Estimates for ideal, clean interfaces

ML-r2SCAN+rVV10 predicts that cubic ZnSe(100)/rhombohedral NaLuS₂(101̄4) has a W_sep of 0.9 J m⁻². ML-r2SCAN+rVV10 gives a Ca(111)/HfGeO₄(001) (scheelite structure) stack (remark: this method failed a lab check: a work of adhesion's change between two substrates) a W_sep of 3.2 J m⁻².